Machine-learning estimates, not calculations

Within ML-estimated r²SCAN+rVV10, CaNb2O6(100) on AlP(110) is found to have an interfacial work of separation of 0.5 J m⁻². PbTi3O7(001) on RbTmO2(10-14) was studied in ML-estimated r²SCAN+rVV10, where its interfacial work of separation equals 1.6 J m⁻².